Properties predicted by machine learning for real and hypothetical materials (not simulated directly).

MgMn3Co5SiGe (No. 11) / ML-r²SCAN / atomic volume: 11.6 A^3/atom
TiFe4SiB2SbPt2 (P-4m2) / ML-r²SCAN / K: 159 GPa
Y3CoIr2In2Ge (No. 38) / ML-r²SCAN / density of states at the Fermi energy including spin-orbit interaction: 0.566 per eV per atom
Bi14Te13Se8 (No. 148) / ML-r²SCAN+rVV10 / VB1–VB2 splitting: 0.182 eV
BaAg3Ga2 (No. 63) / ML-r²SCAN / imaginary part of the interband dielectric function at 1 eV: 36.2
CaPuI6 (No. 148) / ML-r²SCAN+rVV10 shifted to the HSE06 gap / E_onset (direct absorption, α = 10/μm): 1.73 eV
tetragonal CoGa3 (001) on top of fluorite-type NiSi2 (111) / ML-r²SCAN+rVV10 / junction contact potential: -0.18 eV
CePaMoO6 (No. 163) / ML-r²SCAN+U / maximum local moment m_max: 1.68 μ_B
Ba6PdPt (R-3) / ML-r²SCAN / longitudinal acoustic velocity: 2.29 km/s
ScNbGe (No. 129) / ML-r²SCAN / average sound speed v_avg: 3.02 km/s
Cs2AuH2 (R-3m) / ML-r²SCAN / K: 9 GPa
RhAuSc4 (No. 74) / ML-r²SCAN / luminous transmittance T_lum for a 10 nm thin film: 29.4 %